Approximate values from a learned model for known or invented materials.

[ML-HSE] Ag2Tl2PuS4 in C2/m: predicted band gap = 1.04 eV
[ML-r²SCAN] Tc3W/HfO2 gate stack, with 7 interfacial O atoms per nm² (remark: a learned potential made the glass): unrelaxed work of separation = 2.71 J/m²
[ML-HSE] CoNpO4(OH)2 in P-1: predicted band gap = 2.26 eV
[ML-HSE] La4ClO4F3 in P21: predicted band gap = 5.99 eV
[an ML model of the study of adsorption in HSE06+D4 (starting from r2SCAN's structures)] Sc2CuSb4 (001) surface in P-4m2: adsorption energy of F by HSE06+D4 = -1.34 eV
[ML-HSE] Pt28H20CoN8O12 in C2: predicted band gap = 0.29 eV
[ML-r2SCAN+rVV10] W(110)/SnO2(110) (remark: this method failed a lab check): work of separation = 2.58 J/m²
[ML-RPBE] Ce2Co15Ni2 in R-3m, (0001) surface: adsorption energy of OH by RPBE = -0.95 eV
[ML-r²SCAN] VAg2Si in Fm-3m: phonon-limited resistivity at 300 K = 51 μΩ cm
[ML-r²SCAN] c-BN(001) with a ReB2 overlayer: interface energy = 4.85 J/m²
[ML-r²SCAN] ordered VW2.5Mo0.5 (110) surface in Pbam: work function = 4.24 eV
[ML-r2SCAN, quasi-harmonic to first order] Ta2WCrC3 in Cm: mean linear thermal expansion at 300 K by r2SCAN = 5.0 10⁻⁶/K
[ML-HSE] Mg5NbIn6Si3N15 in Cc, indium antisite on the magnesium site (InMg) (remark: further charges may be stable): transition level above valence band (+1/0) = 2.61 eV
[ML-r2SCAN+rVV10] NiN2S2 in C2/m: mean electron mass = 0.96 m_e
[ML-HSE06 with spin–orbit coupling] Al0.3125Ga0.6875As/In0.125Ga0.875As0.4375P0.5625 on GaAs(110) (remark: this method failed a lab check): electron barrier from the first layer into the second = -0.13 eV
[ML-HSE06 with spin–orbit coupling] interface of InP0.5625As0.4375 with InP, (001) orientation, at the in-plane lattice constant of GaSb (remark: this method failed a lab check): electron barrier from the first layer into the second = 0.20 eV
[ML-r2SCAN+rVV10, quasi-harmonic to first order] Mg13Sc2 in C2/m: mean linear thermal expansion at 300 K by r2SCAN = 17.7 10⁻⁶/K
[ML-r²SCAN] YTaGe in I4/mmm: plasma frequency = 3.39 eV
[ML-r²SCAN] a-Co38Fe29P33 (remark: a learned potential made the glass): density = 7.15 g/cm³
[ML-r²SCAN] Na6CuPd2N3 in F-43m: bulk modulus = 51.0 GPa
[ML-r²SCAN] melt-quenched amorphous (SiO2)0.773(La2O3)0.227 (remark: a learned potential made the glass): predicted gap with tail states = 4.56 eV
[ML-r2SCAN with HSE06 band edges] SiAs2O7 in R3m, nitrogen substitutional on oxygen (NO), growth conditions giving the lowest defect formation energy (remark: further charges may be stable): formation energy with Fermi level in mid gap = 4.26 eV
[ML-r2SCAN+rVV10 with HSE06 band edges] R-3m NaInSe2(10-14) on Immm Rb2PtS2(011): valence offset (film less substrate) = -1.06 eV
[ML-r²SCAN] Th3Nb2VN9 (111) surface in Cmmm: surface energy = 1.28 J/m2
[ML-r2SCAN+rVV10] melt-quenched amorphous (HfO2)0.761(Nb2O5)0.087(ZrO2)0.152 (remark: a learned potential made the glass): density = 8.12 g/cm³
[ML-r2SCAN+rVV10] Ca6Re3NiSn2Pt in I-4m2: energy of formation = -0.29 eV/atom
[ML-r²SCAN] ScZnIn8SbTeP8 in P-1: mean lattice thermal conductivity with one isotope of each element at 300 K by the Boltzmann equation in r2SCAN = 6.1 W/(m K)
[ML-r²SCAN] Mn8Co15AuSn8 in F-43m: predicted band gap = 0.00 eV
[ML-r2SCAN+rVV10 with HSE06 band edges] LaOCl(001) deposited on NdOCl(001) (remark: 4f levels left out): valence offset (film less substrate) = -0.11 eV
[an ML model of the study of a defect (r2SCAN, against HSE06's band edges)] Cu2CdSnSe3S in Cm, interstitial carbon atom (C_i) (remark: further charges may be stable): defect's formation energy in mid-gap, under the growth that favours it = 4.08 eV
[ML-HSE] CaAg11V12F72 in C2/m: predicted band gap = 0.00 eV
[ML-r²SCAN] Mg2YSc in P63/mmc: plasma frequency = 2.64 eV